Crystal & Space group & Case & Method & Remark & Result \\
\hline
Br$_{6}$In$_{2}$PbTl$_{2}$ & No. 12 & (001) surface plane & ML-r2SCAN+rVV10 & - & ionization energy 5.41 eV \\
Mg$_{3}$ScZn$_{8}$ & No. 156 & - & ML-DFT-r2SCAN & - & bulk modulus 80 GPa \\
ordered Zr$_{0.6}$Ti$_{0.4}$Si$_{2}$N$_{4}$ & No. 82 & - & ML-DFT-r2SCAN & - & hole mass 2.91 m_e \\
amorphous Ti86Pb14 oxide & - & - & ML-r2SCAN+rVV10 & a learned potential made the glass & density 4.77 g/cm³ \\
kröhnkite-type Na$_{2}$Mn(SO$_{4}$)$_{2}$·2H$_{2}$O & - & - & ML-r2SCAN+U & - & bulk modulus 44.8 GPa \\
CdLaPd & No. 189 & - & ML-DFT-r2SCAN & - & bulk modulus 76 GPa \\
Ni$_{3}$Sc$_{3}$Zn & No. 63 & neutral scandium vacancy, Sc-rich & ML-DFT-r2SCAN & - & defect formation energy 2.80 eV \\
FeBr$_{3}$ (2L) & - & - & ML-r2SCAN+rVV10 & this method failed a lab check & work of separation 0.202 J/m² \\
Fe(110) on BaSO4(100) (baryte structure) & - & - & ML-r2SCAN+rVV10 with HSE06 band edges & - & electron barrier 3.02 eV \\
film of largely disordered TiZr on amorphous ZrO$_{2}$, interfacial oxygen 4.5 nm⁻² & - & - & ML-DFT-r2SCAN & a learned potential made the glass & unrelaxed work of separation 4.11 J/m² \\
ordered Rb$_{0.25}$K$_{0.5}$Cs$_{0.25}$LaO$_{2}$ & No. 166 & - & ML-r2SCANh & - & energy of formation -2.84 eV/atom \\
Ni$_{2}$Sn$_{2}$Th & No. 129 & (112) surface plane & an ML model of the study of adsorption in HSE06 (starting from r2SCAN+rVV10's structures) & - & adsorption energy of O by HSE06 -1.47 eV \\
GeHfO$_{6}$Sr$_{2}$ & No. 87 & hydrogen interstitial & an ML model of the study of a defect (r2SCAN, against HSE06's band edges) & further charges may be stable & defect's formation energy in mid-gap, under the growth that favours it 1.79 eV \\
Sb$_{2}$SiTi$_{4}$V & No. 140 & (411) surface plane & ML-r2SCAN+rVV10 & - & surface energy 1.94 J/m2 \\
Mg$_{3}$S$_{5}$Sr$_{2}$ & No. 166 & T/K = 300 & ML-r2SCAN+rVV10 & - & isotopically pure lattice thermal conductivity 3.6 W/(m K) \\
MoN$_{3}$Sc & No. 33 & (010) surface plane & ML-r2SCAN+rVV10 & - & ionization energy 6.17 eV \\
GaK$_{2}$Li$_{3}$S$_{4}$ & No. 72 & - & ML-DFT-r2SCAN & - & energy of formation -1.40 eV/atom \\
Mg$_{3}$O$_{6}$RhSc & No. 167 & - & ML-DFT-r2SCAN & - & electronic permittivity 4.46 \\
film of Hf$_{3}$Ag on amorphous ZrO$_{2}$, interfacial oxygen 2 nm⁻² & - & - & ML-DFT-r2SCAN & a learned potential made the glass & unrelaxed work of separation 4.10 J/m² \\
cubic InSb(110) on cubic GaN(100) & - & - & ML-r2SCAN+rVV10 & this method failed a lab check & work of separation 2.12 J/m² \\
rhombohedral CsICl$_{2}$(01$\bar{1}$2) on tetragonal K$_{2}$HgO$_{2}$(001) & - & - & ML-r2SCAN+rVV10 & this method failed a lab check & work of separation 0.15 J/m² \\
Er2MgSe4 & Fd-3m & - & ML-HSE06+D3 & - & static permittivity 12.1 \\
Sb(0001)/Hf-terminated SrHfO$_{3}$(010) (orthorhombic perovskite type) stack & - & - & ML-r2SCAN+rVV10 with HSE06 band edges & - & electron barrier 3.36 eV \\
Ir(111)/NaTaO$_{3}$(010) (orthorhombic perovskite type) stack & - & - & ML-r2SCAN+rVV10 with HSE06 band edges & - & electron barrier 0.99 eV \\
orthorhombic CsS(010) on rhombohedral Sb$_{2}$Te$_{3}$(0001), coincidence cell 2 & - & - & ML-r2SCAN+rVV10 with HSE06 band edges & - & valence offset (film less substrate) -0.02 eV \\
FeCoP glass (atomic ratio Fe:Co:P = 74:18:8) & - & - & ML-DFT-r2SCAN & a learned potential made the glass & formation energy 0.01 eV/atom \\
SrBa2O3 & Pnma & - & ML-DFT-r2SCAN & - & bulk modulus 72 GPa \\
Cmcm Hf3AlN(021) on I4/mmm Ca2ZnN2(001) & - & - & ML-r2SCAN+rVV10 & this method failed a lab check & work of separation 2.23 J/m² \\
Fe$_{7}$Li$_{5}$O$_{12}$ & No. 10 & - & ML-DFT-HSE06 & - & electronic permittivity 5.24 \\
Mn$_{3}$Pt$_{2}$ & No. 164 & (01$\bar{1}$1) surface plane & ML-DFT-r2SCAN & - & work function 4.17 eV \\
Sr6Mg2Zr3BeP3 & Imm2 & (010) surface & ML-DFT-r2SCAN & - & work function 2.31 eV \\
AgMgRbSe$_{2}$ & No. 2 & neutral selenium vacancy, Se-rich & ML-r2SCAN+rVV10 & - & defect formation energy 2.77 eV \\